Surrogate-model predictions

FeAl<sub>6</sub>(001) deposited on SrMg<sub>2</sub>N<sub>2</sub>(0001) by estimated r2SCAN+rVV10 (remark: this method failed a lab check: work of separation) => work of separation 2.02 J/m²